Rough figures, taken from calculations and perturbed at random.

Property: energy with respect to the main interfacial site when replacing Ge in the germanium interior; system: N in place of Ge or Si at the interface of Si0.5Ge0.5 on Ge(001) (1.55×10¹⁴ per cm²) (remark: another sort of site lies lower; the alloy is an ordered stand-in); approximate r²SCAN value: 0.56 eV.
System: LaOBr on MoTeS (remark: this method failed a lab check: barrier for holes); functional: approximate r2SCAN+rVV10 with HSE06 band edges; VBO (MoTeS − LaOBr): about 1.50 eV.
For the binding energy of the complex (energy released on pairing) for (V(Si)-O(i))^{2-} formed from V(Si)^{2-} + O(i)^{0} for a vacancy–O defect pair (V(Si)–O(i)) in 4H-carborundum (P63mc) (remark: v_Si–O_i(-2) can rearrange into a lower defect; v_Si–O_i can rearrange into a lower defect; v_Si can rearrange into a lower defect), the approximate r²SCAN value is about 1.95 eV.
Applied to tin substituted for gallium or indium at the interface between In0.5Ga0.5P and the GaAs(001) substrate (sheet concentration of 0.78×10¹⁴ atoms/cm²), approximate r²SCAN gives the interface segregation energy with respect to a bulk-like site in In0.5Ga0.5P as -0.2 eV.
Next is a Be–Mg defect pair (BeB–MgB) in hexagonal boron nitride (remark: Be_B–Mg_B(+2) can rearrange into a lower defect; the host may rearrange around Be_B–Mg_B(+1)), where approximate PBE0 puts the (2+/+) level relative to the valence band maximum at about 0.84 eV.
Checked the approximate r²SCAN migration barrier in all three dimensions for diffusion of Sc-site Mg via Sc vacancies in bixbyite scandium sesquioxide (4- charge state) (remark: The guest and the vacancy have formal charges of one sign, so they may repel, and be kept together only by the definition) and got about 2.55 eV.
For the binding energy of the complex (energy released on pairing) for neutral defects for a B–O defect pair (B(Si)–O(i)) in 4H-carborundum (remark: B_Si–O_i can rearrange into a lower defect), the approximate HSE value is about 2.14 eV.
The approximate r²SCAN result for the activation barrier for 3D migration (upper bound) of C interstitial migration in ordered zinc blende GaInAs2 (2+ charge state) is 1.8 eV.
Result for iron substituted for aluminum or gallium at the interface between Al0.25Ga0.75N and the GaN(0001) substrate (sheet concentration of 2.85×10¹⁴ atoms/cm²), approximate HSE level, interface segregation energy with respect to a bulk-like site in Al0.25Ga0.75N: -0.05 eV.
Entry for In vacancy in bixbyite In2O3 (Ia-3) (remark: v_In(+2) can rearrange into a lower defect; the host may rearrange around v_In(+2); the host may rearrange around v_In(+1)): approximate HSE (2+/+) level's depth below the conduction band minimum = about 2.12 eV.
In the approximate HSE description of a Ga–Y defect pair (GaHf–YZr) in hafnium zirconate (HfZrO4) (Pc, ordered alloy), the metastable (0/-) level's depth below the conduction band minimum is about 3.92 eV.
Within approximate r2SCAN+rVV10 with HSE06 band edges, the VBO (K2Se − BaMg2Sb2) for the cubic K2Se (111)/trigonal BaMg2Sb2 (0001) interface comes to -1.9 eV.
The table lists the approximate r2SCAN (VASP, relaxed) segregation energy relative to the bulk for the B-on-Si defect in atomic layer 3 (site 1, next to 4 Si atoms) of the Si/amorphous Zr0.50Si0.50 junction, sample 3 as -0.6 eV.
We consider a C–O defect pair (CS–OS) in tungstenite (tungsten(IV) sulfide) (P63/mmc) (remark: C_S–O_S(0) has its parts in two layers), for which the approximate HSE binding energy of the complex (energy released on pairing) for neutral defects is about 0.1 eV.
For a system consisting of diffusion of Co-site vanadium via Co vacancies in fluorite-type cobalt disilicide (remark: The search reached its limit of time before it had tried every likely hop, so a lower path is likelier than usual), the approximate r²SCAN migration barrier in all three dimensions is about 2.8 eV.
Note on a BN/PtO2 van der Waals heterostructure (remark: this method failed a lab check: barrier for holes): VBO (PtO2 − BN) with approximate r2SCAN+rVV10 with HSE06 band edges is -1.80 eV.
